Within ML-r2SCAN with HSE06's shift, bismuth tungsten lead oxide glass (W/(Bi+W+Pb) = 0.25, Pb/(Bi+W+Pb) = 0.25) (remark: a learned potential made the glass; this method failed a lab check) is found to have a predicted optical band gap (Tauc) of 3.42 eV. Within ML-r2SCAN with HSE06's shift, Hf-Si-Zr-O glass (cation ratio Hf:Si:Zr = 68:17:15) (remark: a learned potential made the glass; this method failed a lab check) is found to have a predicted optical band gap (Tauc) of 5.48 eV. Within ML-r2SCAN with HSE06's shift, amorphous Hf70Zr18Si12 oxide (remark: a learned potential made the glass; this method failed a lab check) is found to have a predicted optical band gap (Tauc) of 5.43 eV. Within ML-r2SCAN with HSE06's shift, Ge-Zr-O glass (cation ratio Ge:Zr = 56:44) (remark: a learned potential made the glass; this method failed a lab check) is found to have a predicted optical band gap (Tauc) of 5.13 eV. Within ML-r2SCAN with HSE06's shift, SiBaAlON glass (32.3 at.% Si, 5.5 at.% Ba, 4.7 at.% Al, 17.8 at.% O and 39.6 at.% N) (remark: a learned potential made the glass; this method failed a lab check) is found to have a predicted optical band gap (Tauc) of 4.54 eV. Within ML-r2SCAN with HSE06's shift, Si-doped ZrO2 glass (24 cation % Si) (remark: a learned potential made the glass; this method failed a lab check) is found to have a predicted optical band gap (Tauc) of 5.27 eV. amorphous Si42Hf38Al20 oxide was studied in ML-r2SCAN with HSE06's shift (remark: a learned potential made the glass; this method failed a lab check), where its predicted optical band gap (Tauc) equals 6.03 eV. Within ML-r2SCAN with HSE06's shift, Zr-Si-O glass (cation ratio Zr:Si = 52:48) (remark: a learned potential made the glass; this method failed a lab check) is found to have a predicted optical band gap (Tauc) of 5.52 eV. amorphous Si96B4 oxynitride with 54% N was studied in ML-r2SCAN with HSE06's shift (remark: a learned potential made the glass; this method failed a lab check), where its predicted optical band gap (Tauc) equals 5.00 eV. Within ML-r2SCAN with HSE06's shift, amorphous Hf61Y32Sr7 oxide (remark: a learned potential made the glass; this method failed a lab check) is found to have a predicted optical band gap (Tauc) of 5.51 eV. Te-Ge-Sb glass (28 at.% Ge and 12 at.% Sb, balance Te) was studied in ML-r2SCAN with HSE06's shift (remark: a learned potential made the glass; this method failed a lab check), where its predicted optical band gap (Tauc) equals 0.49 eV. SiYON glass (29 at.% Si, 8.7 at.% Y, 44.9 at.% O and 17.4 at.% N) was studied in ML-r2SCAN with HSE06's shift (remark: a learned potential made the glass; this method failed a lab check), where its predicted optical band gap (Tauc) equals 5.13 eV. Within ML-r2SCAN with HSE06's shift, hafnium zirconium aluminum oxide glass (Zr/(Hf+Zr+Al) = 0.32, Al/(Hf+Zr+Al) = 0.25) (remark: a learned potential made the glass; this method failed a lab check) is found to have a predicted optical band gap (Tauc) of 5.35 eV. Within ML-r2SCAN with HSE06's shift, amorphous Nb59Cr27Si14 oxide (remark: a learned potential made the glass; this method failed a lab check) is found to have a predicted optical band gap (Tauc) of 3.97 eV. AlLaON glass (24.2 at.% Al, 18.2 at.% La, 45.5 at.% O and 12.1 at.% N) was studied in ML-r2SCAN with HSE06's shift (remark: a learned potential made the glass; this method failed a lab check), where its predicted optical band gap (Tauc) equals 4.15 eV. LaAlSrON glass (28.9 at.% La, 12.2 at.% Al, 4.1 at.% Sr, 33.5 at.% O and 21.4 at.% N) was studied in ML-r2SCAN with HSE06's shift (remark: a learned potential made the glass; this method failed a lab check), where its predicted optical band gap (Tauc) equals 3.06 eV. Within ML-r2SCAN with HSE06's shift, aluminum silicon calcium boron oxide glass (Si/(Al+Si+Ca+B) = 0.21, Ca/(Al+Si+Ca+B) = 0.19, B/(Al+Si+Ca+B) = 0.11) (remark: a learned potential made the glass; this method failed a lab check) is found to have a predicted optical band gap (Tauc) of 6.21 eV. Within ML-r2SCAN with HSE06's shift, amorphous Ca77Al23 oxide (remark: a learned potential made the glass; this method failed a lab check) is found to have a predicted optical band gap (Tauc) of 4.74 eV. Within ML-r2SCAN with HSE06's shift, Se-As-Ge-Sb glass (39 at.% As, 12 at.% Ge and 6 at.% Sb, balance Se) (remark: a learned potential made the glass; this method failed a lab check) is found to have a predicted optical band gap (Tauc) of 1.25 eV. Within ML-r2SCAN with HSE06's shift, amorphous Al84Zr10W6 oxide (remark: a learned potential made the glass; this method failed a lab check) is found to have a predicted optical band gap (Tauc) of 4.63 eV. Within ML-r2SCAN with HSE06's shift, amorphous Si62Al28Zr10 oxynitride with 44% N (remark: a learned potential made the glass; this method failed a lab check) is found to have a predicted optical band gap (Tauc) of 3.98 eV. amorphous La72Te28 oxide was studied in ML-r2SCAN with HSE06's shift (remark: a learned potential made the glass; this method failed a lab check), where its predicted optical band gap (Tauc) equals 3.83 eV. Within ML-r2SCAN with HSE06's shift, Te-In-Si glass (22 at.% In and 13 at.% Si, balance Te) (remark: a learned potential made the glass; this method failed a lab check) is found to have a predicted optical band gap (Tauc) of 0.98 eV. amorphous Sr53Zr47 oxide was studied in ML-r2SCAN with HSE06's shift (remark: a learned potential made the glass; this method failed a lab check), where its predicted optical band gap (Tauc) equals 5.15 eV.